# A fitted model's guesses for known or invented materials

Formula & Space group & Method & Static relative permittivity \\
\hline
KLiMnO2 & C2/m & ML-r2SCAN+U and HSE06 & 9 \\
ZnSiN2 & Pmc21 & ML-r²SCAN & 9 \\
rhombohedral NiSbSeS4O4 & R-3 & ML-r2SCAN+U+rVV10 and PBEsol+U & 13 \\
orthorhombic N2H9InP2O8 & Fdd2 & ML-r²SCAN & 7 \\
Ca6CoO7 & R-3 & ML-HSE & 17 \\
NASICON-type KHf2(PO4)3 & - & ML-r²SCAN & 9 \\
monoclinic C7H7BO3 & Cc & ML-r²SCAN & 3.9 \\
monoclinic Ca4FeO(LuO3)3 & Cm & ML-r2SCAN and HSE06 & 17 \\
C5H6NO3P & Pna21 & ML-r²SCAN & 4.2 \\
monoclinic B3SbSe3 & Cm & ML-r2SCAN and r2SCAN+rVV10 & 9 \\
monoclinic CsGaS2 & C2/c & ML-r2SCAN and r2SCAN+rVV10 & 7 \\
PbDyCuSe3 & Pnma & ML-r²SCAN & 37 \\
Sn2GeBi6Te10S5 & Cmc21 & ML-r²SCAN & 46 \\
anti-bixbyite trimagnesium diarsenide & - & ML-r²SCAN & 12 \\
K3Rb3Li4F10 & I4/mmm & ML-r²SCAN & 8 \\
rhombohedral MgHgGe14Te9O7 & R3m & ML-r2SCAN and r2SCAN+rVV10 & 36 \\